Output of a DFT surrogate for materials that may not exist (not first-principles results).

According to ML-r2SCAN meta-GGA, AlIr6As (P4/mmm) has an interband ε2 (5 eV) of 9.8. According to ML-r2SCAN meta-GGA, Sc9Al2GeIr4Rh8 (Amm2) has an interband ε2 (5 eV) of 12.4. At the ML-r2SCAN meta-GGA level, ScTa2W7N15 (Amm2) shows an interband ε2 (5 eV) of 11.0. According to ML-r2SCAN meta-GGA, CuFe5AlLa (Amm2) has an interband ε2 (5 eV) of 6.63. At the ML-r2SCAN meta-GGA level, Ir9SnNi3Zr3La16 (P4) shows an interband ε2 (5 eV) of 8.9. According to ML-r2SCAN meta-GGA, La6AlGe (Pmm2) has an interband ε2 (5 eV) of 5.45. At the ML-r2SCAN meta-GGA level, CaNa2 (C222_1) shows an interband ε2 (5 eV) of 0.89. According to ML-r2SCAN meta-GGA, SnZn2Mg6Ca4 (R-3m) has an interband ε2 (5 eV) of 3.12. According to ML-r2SCAN meta-GGA, Zn7Ni4Ca3 (C2/m) has an interband ε2 (5 eV) of 3.95. According to ML-r2SCAN meta-GGA, Pb2PdLa (Cmcm) has an interband ε2 (5 eV) of 7.87. At the ML-r2SCAN meta-GGA level, V3GeAc (Pnma) shows an interband ε2 (5 eV) of 8.25. At the ML-r2SCAN meta-GGA level, Ga2Cu3Sc (P6/mmm) shows an interband ε2 (5 eV) of 8.43. According to ML-r2SCAN meta-GGA, Sn15Ni10Y2La3 (Fmm2) has an interband ε2 (5 eV) of 9.9. At the ML-r2SCAN meta-GGA level, AuAgPt2La4 (R-3m) shows an interband ε2 (5 eV) of 9.2. According to ML-r2SCAN meta-GGA, Ru18Ni6Ca9K2P24 (C222) has an interband ε2 (5 eV) of 6.66. According to ML-r2SCAN meta-GGA, Sr8Mg9Cu7Ag7 (R3m) has an interband ε2 (5 eV) of 2.68. According to ML-r2SCAN meta-GGA, Ga2YLa (Amm2) has an interband ε2 (5 eV) of 9.1. According to ML-r²SCAN+rVV10, BiSn2Ag (P4/mmm) has an interband ε2 (5 eV) of 3.13. According to ML-r2SCAN meta-GGA, GaCo3 (Pmmn) has an interband ε2 (5 eV) of 6.72. At the ML-r2SCAN meta-GGA level, Al3Cu2Ni (P-3m1) shows an interband ε2 (5 eV) of 7.31. At the ML-r2SCAN meta-GGA level, GaNbNi2 (P6_3/mmc) shows an interband ε2 (5 eV) of 9.0. According to ML-r2SCAN meta-GGA, NiPSe (F-43m) has an interband ε2 (5 eV) of 6.94. At the ML-r2SCAN meta-GGA level, SnIr5Ti2 (Pbam) shows an interband ε2 (5 eV) of 10.6. At the ML-r²SCAN+rVV10 level, LaInPo2Bi2Sb (P3m1) shows an interband ε2 (5 eV) of 5.89.